Machine-learning estimates, not calculations

trigonal Ta2C (0001)/hexagonal GaN (10-10)
functional: ML-predicted r²SCAN+rVV10
remark: this method failed a lab check: work of separation
work of separation: 3.96 J/m²

orthorhombic NiSb2 (101)/hexagonal PtSn (10-11)
functional: ML-predicted r²SCAN+rVV10
work of separation: 1.9 J/m²

hexagonal TaB2 (10-11)/cubic NbIr3 (100)
functional: ML-predicted r²SCAN+rVV10
work of separation: 4.56 J/m²

cubic ThRh3 (110)/tetragonal Sr4As2O (001)
functional: ML-predicted r²SCAN+rVV10
remark: this method failed a lab check: work of separation
work of separation: 2.14 J/m²

Fddd TiGe2(010) on Imma Zn2SnO4(001) [spinel (100)]
functional: ML-predicted r²SCAN+rVV10
remark: this method failed a lab check: work of separation
work of separation: 1.6 J/m²

P4/mmm Sr2Nb5O9(001) on Fd-3m ScNi2(111)
functional: ML-predicted r²SCAN+rVV10
work of separation: 2.82 J/m²

rhombohedral BiFeO3 (11-20)/cubic CaF2 (110)
functional: ML-predicted r²SCAN+rVV10
work of separation: 1.11 J/m²

I4/mcm TiSb2(101) on P63/mmc Ti2InN(0001)
functional: ML-predicted r²SCAN+rVV10
work of separation: 3.52 J/m²

rhombohedral Al2O3 (01-12)/tetragonal SrWO4 (101)
functional: ML-predicted r²SCAN+rVV10
work of separation: 0.8 J/m²

P-31c Ti3O(10-11) on Pm-3m NbO(100)
functional: ML-predicted r²SCAN+rVV10
work of separation: 3.63 J/m²

orthorhombic Pd3Te2 (110)/cubic AlP (111)B
functional: ML-predicted r²SCAN+rVV10
remark: this method failed a lab check: work of separation
work of separation: 1.68 J/m²

cubic Ag3PO4 (110)/orthorhombic LaYO3 (001)
functional: ML-predicted r²SCAN+rVV10
work of separation: 1.37 J/m²

orthorhombic TiGe2 (001)/rhombohedral CdCl2 (0001)
functional: ML-predicted r²SCAN+rVV10
remark: this method failed a lab check: work of separation
work of separation: 0.35 J/m²

tetragonal MgSb2O6 (001)/tetragonal HfSiO4 (101)
functional: ML-predicted r²SCAN+rVV10
work of separation: 1.71 J/m²

rhombohedral Ti5Al2C3 (0001)/monoclinic V2O5 (001)
functional: ML-predicted r²SCAN+rVV10
remark: this method failed a lab check: work of separation
work of separation: 4.98 J/m²

trigonal TiS2 (0001)/rhombohedral CrGeTe3 (0001)
functional: ML-predicted r²SCAN+rVV10
work of separation: 0.31 J/m²

hexagonal Ru2B3 (10-12)/hexagonal Si3N4 (11-20)
functional: ML-predicted r²SCAN+rVV10
remark: this method failed a lab check: work of separation
work of separation: 3.72 J/m²

orthorhombic NiSi (111)/hexagonal Be (10-10)
functional: ML-predicted r²SCAN+rVV10
work of separation: 3.3 J/m²

monoclinic TaAs2 (20-1)/tetragonal PdHg (110)
functional: ML-predicted r²SCAN+rVV10
work of separation: 1.77 J/m²

hexagonal NbSi2 (0001)/hexagonal Y5Si3 (10-10)
functional: ML-predicted r²SCAN+rVV10
work of separation: 3.05 J/m²

tetragonal Nb5Se4 (110)/cubic Bi12SiO20 (110)
functional: ML-predicted r²SCAN+rVV10
remark: this method failed a lab check: work of separation
work of separation: 1.03 J/m²

Fd-3m Ge(111) on Cmc21 Si2N2O(110)
functional: ML-predicted r²SCAN+rVV10
work of separation: 1.38 J/m²

hexagonal LiPd (10-10)/orthorhombic Ag2BaSnSe4 (010)
functional: ML-predicted r²SCAN+rVV10
remark: this method failed a lab check: work of separation
work of separation: 1.42 J/m²

Co (0001) on top of LaAlO3 (11−20) (rhombohedral perovskite structure)
functional: ML-predicted r²SCAN+rVV10
remark: this method failed a lab check: a work of adhesion's change between two substrates
work of separation: 1.36 J/m²

Pm-3m MgPd(110) on Fm-3m Ac(111)
functional: ML-predicted r²SCAN+rVV10
work of separation: 2 J/m²

R-3 La4Ti3O12(10-14) on F-43m AlP(100)
functional: ML-predicted r²SCAN+rVV10
work of separation: 2.11 J/m²

hexagonal Ti (0001)/cubic Ge (100)
functional: ML-predicted r²SCAN+rVV10
remark: this method failed a lab check: work of separation
work of separation: 3.01 J/m²

rhombohedral RbLuO2 (10-14)/rhombohedral NaTmS2 (0001)
functional: ML-predicted r²SCAN+rVV10
work of separation: 0.78 J/m²

hexagonal Ni3N (0001)/cubic Au (111)
functional: ML-predicted r²SCAN+rVV10
work of separation: 3.28 J/m²

R-3m Bi2GeTe4(0001) on R-3m Bi2Te3(0001)
functional: ML-predicted r²SCAN+rVV10
work of separation: 0.31 J/m²

cubic ZrB12 (110)/hexagonal Li3N (10-10)
functional: ML-predicted r²SCAN+rVV10
remark: this method failed a lab check: work of separation
work of separation: 2.45 J/m²

hexagonal Cr2AlC (0001)/orthorhombic TiSi (110)
functional: ML-predicted r²SCAN+rVV10
work of separation: 4.34 J/m²